A fitted model's guesses for possibly hypothetical materials.

Q: What does ML-r2SCAN+rVV10 give for the Hf-ended HfB₂(0001)–Rh(111) interface (remark: this method failed a lab check)?
A: The interfacial work of separation is 6.14 J/m^2.

Q: What does ML-r2SCAN+rVV10 give for the layered boron nitride-structured BN(0001)–Bi(0001) interface (remark: this method failed a lab check)?
A: The interfacial work of separation is 0.28 J/m^2.

Q: What does ML-r2SCAN+rVV10 give for the MoB₂(01−12)–TiAl(101) interface (remark: this method failed a lab check)?
A: The interfacial work of separation is 3.95 J/m^2.

Task: estimate the ML-r2SCAN+rVV10 result for the Pd₂Si(11−21)–Ba(110) interface (remark: this method failed a lab check).
Answer: interfacial work of separation 2.10 J/m^2

Task: estimate the ML-r2SCAN+rVV10 result for the LaOBr(001)–Re(0001) interface (remark: this method failed a lab check).
Answer: interfacial work of separation 0.52 J/m^2

Task: estimate the ML-r2SCAN+rVV10 result for the Sn-ended SrSnO₃(010)–Ag(111) interface (remark: this method failed a lab check).
Answer: interfacial work of separation 1.22 J/m^2

Q: What does ML-r2SCAN+rVV10 give for Mg(0001) on KBr(110) (rock salt structure) (remark: this method failed a lab check)?
A: The interfacial work of separation is 0.26 J/m^2.

Q: What does ML-r2SCAN+rVV10 give for the Ti-ended Ti₂SC(0001)–Ni(001) interface (remark: this method failed a lab check)?
A: The interfacial work of separation is 5.13 J/m^2.

Task: estimate the ML-r2SCAN+rVV10 result for the Pb-ended PbTiO₃(100)–In(101) interface (remark: this method failed a lab check).
Answer: interfacial work of separation 0.52 J/m^2

Q: What does ML-r2SCAN+rVV10 give for Nb(110) on BaWO4(101) (scheelite structure) (remark: this method failed a lab check)?
A: The interfacial work of separation is 0.80 J/m^2.

Task: estimate the ML-r2SCAN+rVV10 result for the TeO₂(100)–Re(0001) interface (remark: this method failed a lab check).
Answer: interfacial work of separation 1.87 J/m^2

Task: estimate the ML-r2SCAN+rVV10 result for the RhSi(001)–Zn(0001) interface (remark: this method failed a lab check).
Answer: interfacial work of separation 1.77 J/m^2

Q: What does ML-r2SCAN+rVV10 give for the V-ended V₃Si(111)–Ir(111) interface (remark: this method failed a lab check)?
A: The interfacial work of separation is 5.25 J/m^2.

Q: What does ML-r2SCAN+rVV10 give for Al(001) on YAlO3(001) (orthorhombic perovskite structure) (remark: this method failed a lab check)?
A: The interfacial work of separation is 1.37 J/m^2.

Task: estimate the ML-r2SCAN+rVV10 result for the OsB₂(110)–Zn(0001) interface (remark: this method failed a lab check).
Answer: interfacial work of separation 1.97 J/m^2

Q: What does ML-r2SCAN+rVV10 give for the LaPO₄(010)–Al(001) interface (remark: this method failed a lab check)?
A: The interfacial work of separation is 0.48 J/m^2.

Q: What does ML-r2SCAN+rVV10 give for the C-ended W₂C(110)–Ce(001) interface (remark: this method failed a lab check)?
A: The interfacial work of separation is 3.56 J/m^2.

Task: estimate the ML-r2SCAN+rVV10 result for the ZnO(11−20)–AgMg(110) interface (remark: this method failed a lab check).
Answer: interfacial work of separation 1.53 J/m^2

Q: What does ML-r2SCAN+rVV10 give for the Sr-ended SrMoO₃(001)–Pb(001) interface (remark: this method failed a lab check)?
A: The interfacial work of separation is 0.74 J/m^2.

Task: estimate the ML-r2SCAN+rVV10 result for the C-ended MoC(0001)–Sb(0001) interface (remark: this method failed a lab check).
Answer: interfacial work of separation 1.80 J/m^2

Task: estimate the ML-r2SCAN+rVV10 result for the Mo-ended Mo₃Si(110)–Rh(111) interface (remark: this method failed a lab check).
Answer: interfacial work of separation 5.22 J/m^2

Q: What does ML-r2SCAN+rVV10 give for the corundum-structured Ga₂O₃(01−12)–Rh(001) interface (remark: this method failed a lab check)?
A: The interfacial work of separation is 2.04 J/m^2.

Task: estimate the ML-r2SCAN+rVV10 result for the InTaO₄(−111)–Al(111) interface (remark: this method failed a lab check).
Answer: interfacial work of separation 1.46 J/m^2

Task: estimate the ML-r2SCAN+rVV10 result for Sc(0001) on TiO2(101) (anatase structure) (remark: this method failed a lab check).
Answer: interfacial work of separation 2.91 J/m^2

Task: estimate the ML-r2SCAN+rVV10 result for the TiSi(110)–Cr(110) interface (remark: this method failed a lab check).
Answer: interfacial work of separation 3.51 J/m^2

Q: What does ML-r2SCAN+rVV10 give for Cd(0001) on BaO(110) (rock salt structure) (remark: this method failed a lab check)?
A: The interfacial work of separation is 0.98 J/m^2.

Q: What does ML-r2SCAN+rVV10 give for V(110) on MoSi2(001) (molybdenum disilicide structure) (remark: this method failed a lab check)?
A: The interfacial work of separation is 4.85 J/m^2.

Task: estimate the ML-r2SCAN+rVV10 result for the BaF₂(110)–Au(001) interface (remark: this method failed a lab check).
Answer: interfacial work of separation 0.40 J/m^2

Task: estimate the ML-r2SCAN+rVV10 result for the YSi(111)–Pt(111) interface (remark: this method failed a lab check).
Answer: interfacial work of separation 4.16 J/m^2

Task: estimate the ML-r2SCAN+rVV10 result for Cu3Au(111) on PbO(001) (litharge structure) (remark: this method failed a lab check).
Answer: interfacial work of separation 0.70 J/m^2

Task: estimate the ML-r2SCAN+rVV10 result for the TaSi₂(11−21)–Rh(001) interface (remark: this method failed a lab check).
Answer: interfacial work of separation 5.34 J/m^2

Task: estimate the ML-r2SCAN+rVV10 result for the WSi₂(001)–Ba(110) interface (remark: this method failed a lab check).
Answer: interfacial work of separation 2.16 J/m^2